Surrogate-model predictions

When WC(10-10) [P-6m2] on top of PtTe(0001) [R-3m] is calculated with surrogate r²SCAN+rVV10, the separation work is 1.08 J/m^2.